Learned estimates of DFT results for materials that may not exist (not first-principles results):

Fm-3m LaSb(100) on Pnma CaSc<sub>2</sub>O<sub>4</sub>(100) by ML-r2SCAN+rVV10 with HSE06 band edges (remark: this method failed a lab check) => electron barrier height 1.94 eV